{"formula": "Fe31Cu", "sg": "Fm-3m", "xc": "ML-DFT-PBEsol", "estimated band gap [eV]": 0.00}
{"formula": "Nb6V4Rh5C5", "sg": "I-42m", "xc": "ML-DFT (r2SCAN)", "estimated band gap [eV]": 0.00}
{"formula": "SbCrOsO6", "sg": "P-31c", "xc": "ML-DFT (r2SCAN)", "estimated band gap [eV]": 0.18}
{"formula": "KY2S3", "sg": "P-3m1", "xc": "ML-DFT (r2SCAN)", "estimated band gap [eV]": 0.00}